* SrLi6Ca3Tl2Te8 (F-43m): ML-r2SCAN (remark: without LO-TO splitting) top zone-centre optical mode 321 1/cm